Surrogate-model predictions (not calculations).

* NiP on AlGaSb2(001): ML-r2SCAN meta-GGA interface energy 0.88 J/m²